# Properties predicted by machine learning for materials that may not exist (not calculations)

At the ML-r²SCAN level, monoclinic Nb<sub>12</sub>RuPt<sub>3</sub> [C2/c] shows a T<sub>lum</sub> (film thickness 10 nm) of 11.7 %.